# Approximate values from a learned model for materials that may not exist (not first-principles results)

* Ti (0001) bonded to WSi-terminated W5Si3 (110): ML-r2SCAN+rVV10 (remark: this method failed a lab check) work of separation W_sep 4.97 J/m^2
* non-crystalline As–Te–Se (21 at.% As, 7 at.% Te and 72 at.% Se): ML-r2SCAN+rVV10 (remark: a learned potential made the glass) formation energy per atom (E_form) 0.04 eV per atom
* Au2O(ZrO3)2 [Pba2]: ML-r2SCAN+rVV10 hole eff. mass 3.08 mₑ
* amorphous Si72Mg19La9 oxide: ML-r2SCAN+rVV10 (remark: a learned potential made the glass) density (d) 2.88 g/cm3
* ScAl7N8 [Cm]: ML-r2SCAN meta-GGA direction-averaged coefficient of linear thermal expansion (CLTE) at room temperature 3.1 ×10⁻⁶ K⁻¹
* Cs2PtC2 (11-20) grown on hexagonal BN (0001): ML-r2SCAN+rVV10 with HSE06 band edges valence band lineup (film measured from the substrate) 3.87 eV
* (011) CaCo2GeC surface [Cmcm]: ML-r2SCAN meta-GGA surface energy per unit area 1.59 J/m^2
* Ca2CoC (calcium cobalt carbide) [I-42d]: ML-r2SCAN meta-GGA predicted Eg 0.00 eV
* intermetallic Ti2Au [I4/mmm], pair of Au_Ti and Ti_Au antisite defects, charge: 0: ML-r2SCAN meta-GGA formation energy of a pair of neighbouring anti-site defects 1.90 eV
* (101) Tb2TeSe2 surface [Immm], from the bulk band edges: ML-r2SCAN+rVV10 (remark: 4f levels left out) ionization potential (IP) 5.57 eV
* Ca6La2C4Se3 [C2/m]: ML-r2SCAN meta-GGA predicted Eg 0.00 eV
* non-crystalline iron-phosphorus (60 at.% Fe and 40 at.% P): ML-r2SCAN meta-GGA (remark: a learned potential made the glass) formation energy per atom (E_form) -0.17 eV per atom
* PdGa on BeTe (001): ML-r2SCAN meta-GGA interfacial energy σ 1.00 J/m^2
* intermetallic Au2Ga [P-4m2]: ML-r2SCAN meta-GGA plasma frequency 6.43 eV
* crystalline AlMo–a-HfO2 interface, with 4.5 interfacial O atoms per nm²: ML-r2SCAN meta-GGA (remark: a learned potential made the glass) unrelaxed Wad 2.93 J/m^2
* BiB3C3 [P21/c]: ML-r2SCAN meta-GGA modulus of elasticity in shear 63 GPa